Predictions of a model fitted to DFT for possibly hypothetical materials (not calculations)

According to ML-r2SCAN+rVV10, quasi-harmonic to first order, In2Si2Ge3Te7 (space group P-3) has a r²SCAN orientation-averaged coefficient of linear thermal expansion at room temperature of 12 ppm/K.
At the ML-r2SCAN+rVV10, quasi-harmonic to first order level, the gallium indium sulfide GaIn3S6 (space group P2_1/m) shows a r²SCAN orientation-averaged coefficient of linear thermal expansion at room temperature of 11 ppm/K.
At the ML-r2SCAN, quasi-harmonic to first order level, the titanium zirconium oxide Ti3ZrO8 (space group I-42m) shows a r²SCAN orientation-averaged coefficient of linear thermal expansion at room temperature of 10 ppm/K.
At the ML-r2SCAN+rVV10 level, the magnesium gold tin sulfide MgAu2SnS4 (space group Pa-3) shows a mean linear CTE at room temperature of 7 ppm/K.
At the ML-r2SCAN+rVV10, quasi-harmonic to first order level, the Sc-Ga-Ir-Au compound Sc3Ga3Ir5Au (space group P4/mmm) shows a r²SCAN orientation-averaged coefficient of linear thermal expansion at room temperature of 9 ppm/K.
According to ML-r²SCAN, the La-Co compound LaCo5 (space group Imma) has a mean linear CTE at room temperature of 14 ppm/K.
According to ML-r2SCAN+rVV10, quasi-harmonic to first order, the lanthanum gallium telluride La2GaTe (space group Cmcm) has a r²SCAN orientation-averaged coefficient of linear thermal expansion at room temperature of 11 ppm/K.
At the ML-r2SCAN, quasi-harmonic to first order level, Nb3GeC2 (space group R3) shows a r²SCAN orientation-averaged coefficient of linear thermal expansion at room temperature of 6 ppm/K.
According to ML-r2SCAN+rVV10, quasi-harmonic to first order, Ga2SbP (space group P-4m2) has a r²SCAN orientation-averaged coefficient of linear thermal expansion at room temperature of 6 ppm/K.
According to ML-r2SCAN+rVV10, quasi-harmonic to first order, YBO3 (space group Pnma) has a r²SCAN orientation-averaged coefficient of linear thermal expansion at room temperature of 9 ppm/K.
According to ML-r2SCAN, quasi-harmonic to first order, the thulium oxide Tm3O4 (space group I4/mmm) has a r²SCAN orientation-averaged coefficient of linear thermal expansion at room temperature of 7 ppm/K.
At the ML-r2SCAN, quasi-harmonic to first order level, the Sc-Pt-In compound Sc4PtIn3 (space group P4/mmm) shows a r²SCAN orientation-averaged coefficient of linear thermal expansion at room temperature of 13 ppm/K.
At the ML-r2SCAN, quasi-harmonic to first order level, the copper nickel vanadium oxide CuNiV4O12 (space group C2) shows a r²SCAN orientation-averaged coefficient of linear thermal expansion at room temperature of 4 ppm/K.
At the ML-r2SCAN+U level, ZrSO4 (space group Pmc2_1) shows a mean linear CTE at room temperature of 8 ppm/K.
According to ML-r²SCAN, FeCoP (space group Pnma) has a mean linear CTE at room temperature of 12 ppm/K.
According to ML-r2SCAN, quasi-harmonic to first order, Y4Ir3Au (space group P4/mmm) has a r²SCAN orientation-averaged coefficient of linear thermal expansion at room temperature of 10 ppm/K.